Q: What does an ML model of a dielectric-dependent hybrid with spin–orbit coupling give for the interface of β-Al₀.₇₅In₀.₅Ga₀.₇₅O₃ with β-(Al₀.₆₂₅Ga₀.₃₇₅)₂O₃ (substrate: β-Ga₂O₃(001)) (remark: this method failed a lab check)?
A: The electron barrier from the first layer into the second is 1.03 eV.

Task: estimate the ML model of a dielectric-dependent hybrid with spin–orbit coupling result for the interface of β-(Al₀.₁₂₅Ga₀.₈₇₅)₂O₃ with β-Al₀.₇₅In₀.₅Ga₀.₇₅O₃ (substrate: β-Al₁.₂₅In₀.₂₅Ga₀.₅O₃(−201)) (remark: this method failed a lab check).
Answer: electron barrier from the first layer into the second -0.01 eV

Q: What does an ML model of a dielectric-dependent hybrid with spin–orbit coupling give for the interface of Ba₀.₅Pb₀.₅SnO₃ with PbHf₀.₅Ti₀.₅O₃ (substrate: CaZr₀.₅Ge₀.₅O₃(001)) (remark: this method failed a lab check)?
A: The electron barrier from the first layer into the second is 0.81 eV.

Task: estimate the ML model of a dielectric-dependent hybrid with spin–orbit coupling result for the interface of KTa₀.₂₅Nb₀.₇₅O₃ with PbHf₀.₅Ti₀.₅O₃ (substrate: SrHfO₃(001)) (remark: this method failed a lab check).
Answer: electron barrier from the first layer into the second 0.97 eV

Task: estimate the ML model of a dielectric-dependent hybrid with spin–orbit coupling result for K0.5Na0.5TaO3/BaSnO3 on LaInO3(001) (remark: this method failed a lab check).
Answer: electron barrier from the first layer into the second -0.84 eV

Q: What does an ML model of a dielectric-dependent hybrid with spin–orbit coupling give for the interface of Ca₀.₅Pb₀.₅TiO₃ with KTa₀.₇₅Nb₀.₂₅O₃ (substrate: BiLuO₃(001)) (remark: this method failed a lab check)?
A: The electron barrier from the first layer into the second is -0.10 eV.

Task: estimate the ML model of a dielectric-dependent hybrid with spin–orbit coupling result for the interface of SrGeO₃ with SrZrO₃ (substrate: PbSnO₃(001)) (remark: this method failed a lab check).
Answer: electron barrier from the first layer into the second 3.21 eV

Task: estimate the ML model of a dielectric-dependent hybrid with spin–orbit coupling result for the interface of KTaO₃ with PbHfO₃ (substrate: PbTiO₃(001)) (remark: this method failed a lab check).
Answer: electron barrier from the first layer into the second 0.34 eV

Task: estimate the ML model of a dielectric-dependent hybrid with spin–orbit coupling result for the interface of LaInO₃ with BaSn₀.₇₅Ge₀.₂₅O₃ (substrate: Ba₀.₅Pb₀.₅SnO₃(001)) (remark: this method failed a lab check).
Answer: electron barrier from the first layer into the second -2.90 eV

Task: estimate the ML model of a dielectric-dependent hybrid with spin–orbit coupling result for KNbO3/YGa0.5In0.5O3 on Ba0.5Pb0.5Ti0.25Ge0.75O3(001) (remark: this method failed a lab check).
Answer: electron barrier from the first layer into the second 2.42 eV

Q: What does an ML model of a dielectric-dependent hybrid with spin–orbit coupling give for the interface of KTa₀.₇₅Sb₀.₂₅O₃ with KNb₀.₂₅Sb₀.₇₅O₃ (substrate: SrHf₀.₇₅Sn₀.₂₅O₃(001)) (remark: this method failed a lab check)?
A: The electron barrier from the first layer into the second is -1.35 eV.

Q: What does an ML model of a dielectric-dependent hybrid with spin–orbit coupling give for the interface of Sr₀.₅Pb₀.₅ZrO₃ with CaHfO₃ (substrate: BaSn₀.₇₅Ge₀.₂₅O₃(001)) (remark: this method failed a lab check)?
A: The electron barrier from the first layer into the second is 1.20 eV.